Estimates for ideal, clean interfaces

Ag (100) (Fm-3m)/AlB2 (10-11) (P6/mmm) junction; estimated r2SCAN+rVV10; work of separation: 1.89 J/m²
Ti3Se4 (10-10) (P63/m)/TmNiSb (110) (F-43m) junction; estimated r2SCAN+rVV10 (remark: this method failed a lab check: work of separation); work of separation: 1.45 J/m²